Estimates, from a fitted model

Panel (b): NiO$_{2}$, room-temperature ML-estimated work function 7.62 eV.

Specification: ML-estimated work function of Mn2TlS2, 4.4 eV